Rh3SbO6 (R3, no. 146) by ML-r²SCAN -> predicted band gap 0.77 eV
4H-SiC(000-1) covered by Ti5Sn3 by ML-r²SCAN -> interface energy 1.39 J/m²
HFeBr5 (C2/c, no. 15) by ML-r2SCAN+U+rVV10 -> m_e* 4.6 m0
non-crystalline 63SiO2·21.9La2O3·12.3Ta2O5·2.7Al2O3 by ML-r²SCAN (remark: a learned potential made the glass) -> ΔE_form -3.22 eV/atom
Ba2BiO (I4/mcm) by ML-r2SCAN+rVV10 -> elastic shear modulus 16.8 GPa
Mg5In2S8 (I-4m2) by ML-r²SCAN -> electronic contribution to the dielectric constant 4.33
non-crystalline Ge41Si12Se47 by ML-r2SCAN+D3 (remark: a learned potential made the glass) -> ΔE_form -0.13 eV/atom
In (I4/mmm), dilute Sn solute by ML-r²SCAN -> ΔH_sol (elemental solute reference) 0.41 eV
lead(111) on lanthanum aluminate (11−20) by ML-r2SCAN+rVV10 with HSE06 band edges -> Φ_Bn 1.41 eV
lanthanum aluminate/sodium antimonate heterostructure on a (001) SrTiO3 substrate by an ML model of a dielectric-dependent hybrid+SOC (remark: this method failed a lab check) -> conduction band offset of NaSbO3 with respect to LaAlO3 -2.82 eV
K2ZnIn2SiS7 (Pc, no. 7) by ML-HSE06 -> predicted band gap 3.40 eV
ordered MgSe0.875S0.125 (F-43m, no. 216) by ML-r²SCAN -> elastic shear modulus 18.2 GPa